Sr₅Mo₂N₇ in P-1, C-for-N substitution (C_N), in the growth that favours it most by ML-r2SCAN with HSE06 band edges (remark: further charges may be stable) → formation energy ΔE_f with the Fermi level at the center of the bandgap 0.84 eV
AgZn₃GaS₅ in P1, Sr-for-Ag substitution (Sr_Ag), in the growth that favours it most by ML-r2SCAN with HSE06 band edges (remark: further charges may be stable) → formation energy ΔE_f with the Fermi level at the center of the bandgap 1.54 eV
Ca3AgAs6HSe13 in Ama2, Br on Se's site, in the growth that favours it most by ML-r2SCAN with HSE06 band edges (remark: further charges may be stable) → formation energy ΔE_f with the Fermi level at the center of the bandgap 0.96 eV
Fr₃OI in Pm-3m, Mo-for-Fr substitution (Mo_Fr), in the growth that favours it most by ML-r2SCAN with HSE06 band edges (remark: further charges may be stable) → formation energy ΔE_f with the Fermi level at the center of the bandgap 4.37 eV
Ca₁₅OsO₁₆ in Im-3m, vacancy on the O sublattice (V_O), in the growth that favours it most by ML-r2SCAN with HSE06 band edges (remark: further charges may be stable) → formation energy ΔE_f with the Fermi level at the center of the bandgap 3.38 eV
CaLa₂O₄ in Pnma, Ca-on-La antisite (Ca_La), in the growth that favours it most by ML-r2SCAN with HSE06 band edges (remark: further charges may be stable) → formation energy ΔE_f with the Fermi level at the center of the bandgap -0.19 eV
CaZrS₃ in Pnma, vacancy on the S sublattice (V_S), in the growth that favours it most by ML-r2SCAN with HSE06 band edges (remark: further charges may be stable) → formation energy ΔE_f with the Fermi level at the center of the bandgap 0.58 eV
Zn₆VO₄(PO₄)₃ in P1, Pb-for-vanadium substitution (Pb_V) by an ML model of the study of a defect (r2SCAN, against HSE06's band edges) (remark: further charges may be stable) → E_form (mid-gap Fermi level, growth conditions favoring the defect) 3.57 eV
ZnGa2TeS3 in P1, S vacancy, in the growth that favours it most by ML-r2SCAN+rVV10 with HSE06 band edges (remark: further charges may be stable) → formation energy ΔE_f with the Fermi level at the center of the bandgap 1.64 eV
CdSe in F-43m, Pr interstitial defect (Prᵢ) by an ML model of the study of a defect (r2SCAN, against HSE06's band edges) (remark: further charges may be stable) → E_form (mid-gap Fermi level, growth conditions favoring the defect) 1.24 eV
Ga₂S₃ in Imm2, Cl-for-S substitution (Cl_S), in the growth that favours it most by ML-r2SCAN with HSE06 band edges (remark: further charges may be stable) → formation energy ΔE_f with the Fermi level at the center of the bandgap 0.63 eV
C₄H₂O₂SCl₂ in C2/c, F-for-O substitution (F_O), in the growth that favours it most by ML-r2SCAN with HSE06 band edges (remark: further charges may be stable) → formation energy ΔE_f with the Fermi level at the center of the bandgap 1.23 eV
ReTe₂ in P-1, H interstitial defect (Hᵢ) by an ML model of the study of a defect (r2SCAN+rVV10, against HSE06's band edges) (remark: further charges may be stable) → E_form (mid-gap Fermi level, growth conditions favoring the defect) 1.48 eV
SrSc₂(SeO₃)₄ in P-1, H interstitial defect (Hᵢ), in the growth that favours it most by ML-r2SCAN with HSE06 band edges (remark: further charges may be stable) → formation energy ΔE_f with the Fermi level at the center of the bandgap 1.09 eV
Mg₄InPSe₄ in Pmn2₁, vacancy on the In sublattice (V_In), in the growth that favours it most by ML-r2SCAN with HSE06 band edges (remark: further charges may be stable) → formation energy ΔE_f with the Fermi level at the center of the bandgap 3.35 eV
TbBi₂O₄Br in P4/mmm, Er-for-Tb substitution (Er_Tb), in the growth that favours it most by ML-r2SCAN with HSE06 band edges (remark: further charges may be stable) → formation energy ΔE_f with the Fermi level at the center of the bandgap -0.04 eV
TlHgSe in C2/m, Co on Tl's site, in the growth that favours it most by ML-r2SCAN with HSE06 band edges (remark: further charges may be stable) → formation energy ΔE_f with the Fermi level at the center of the bandgap 1.42 eV
CaAl₂S₄ in P2₁/c, N-for-S substitution (N_S), in the growth that favours it most by ML-r2SCAN with HSE06 band edges (remark: further charges may be stable) → formation energy ΔE_f with the Fermi level at the center of the bandgap 1.40 eV
MgS₂ in Pa-3, vacancy on the Mg sublattice (V_Mg), in the growth that favours it most by ML-r2SCAN with HSE06 band edges (remark: further charges may be stable) → formation energy ΔE_f with the Fermi level at the center of the bandgap 0.80 eV
BaLaAuTeSe₂ in Cmcm, K-for-Ba substitution (K_Ba), in the growth that favours it most by ML-r2SCAN+rVV10 with HSE06 band edges (remark: further charges may be stable) → formation energy ΔE_f with the Fermi level at the center of the bandgap -0.23 eV
In2GeSe in I-42d, Dy on In's site, in the growth that favours it most by ML-r2SCAN+rVV10 with HSE06 band edges (remark: further charges may be stable) → formation energy ΔE_f with the Fermi level at the center of the bandgap 2.01 eV
Cd₂GeAs₄ in Pnma, H interstitial defect (Hᵢ) by an ML model of the study of a defect (r2SCAN, against HSE06's band edges) (remark: further charges may be stable) → E_form (mid-gap Fermi level, growth conditions favoring the defect) 1.42 eV
InS in Pnnm, Sn-for-In substitution (Sn_In) by an ML model of the study of a defect (r2SCAN, against HSE06's band edges, with one trapped carrier's self-interaction removed) (remark: further charges may be stable) → E_form (mid-gap Fermi level, growth conditions favoring the defect) 0.27 eV
GaN in P63mc, C on N's site, in the growth that favours it most by ML-r2SCAN with HSE06 band edges (remark: further charges may be stable) → formation energy ΔE_f with the Fermi level at the center of the bandgap 1.94 eV
RaTi₄O₉ in P321, K-for-Ra substitution (K_Ra), in the growth that favours it most by ML-r2SCAN with HSE06 band edges (remark: further charges may be stable) → formation energy ΔE_f with the Fermi level at the center of the bandgap 0.33 eV
Ga₃AlN₄ in Pm, Si-for-Al substitution (Si_Al) by an ML model of the study of a defect (r2SCAN, against HSE06's band edges, with one trapped carrier's self-interaction removed) (remark: further charges may be stable) → E_form (mid-gap Fermi level, growth conditions favoring the defect) -0.42 eV
AgCd₂InS₄ in Pcca, In-on-Cd antisite (In_Cd), in the growth that favours it most by ML-r2SCAN with HSE06 band edges (remark: further charges may be stable) → formation energy ΔE_f with the Fermi level at the center of the bandgap -0.10 eV
K6(XeO6)(O2) in P-1, interstitial F, in the growth that favours it most by ML-r2SCAN with HSE06 band edges (remark: further charges may be stable) → formation energy ΔE_f with the Fermi level at the center of the bandgap 0.52 eV
BeZnSi₂As₄ in I-4, Ni-for-Si substitution (Ni_Si) by an ML model of the study of a defect (r2SCAN, against HSE06's band edges) (remark: further charges may be stable) → E_form (mid-gap Fermi level, growth conditions favoring the defect) 1.41 eV
BaBi₂Sb₂O₉ in Cmc2₁, Au-for-Bi substitution (Au_Bi), in the growth that favours it most by ML-r2SCAN with HSE06 band edges (remark: further charges may be stable) → formation energy ΔE_f with the Fermi level at the center of the bandgap 2.37 eV
Li₂BaGeO₄ in I-42m, vacancy on the Ge sublattice (V_Ge), in the growth that favours it most by ML-r2SCAN with HSE06 band edges (remark: further charges may be stable) → formation energy ΔE_f with the Fermi level at the center of the bandgap 4.21 eV
AgNaSiSe₃ in Cc, Na-on-Si antisite (Na_Si), in the growth that favours it most by ML-r2SCAN with HSE06 band edges (remark: further charges may be stable) → formation energy ΔE_f with the Fermi level at the center of the bandgap 1.27 eV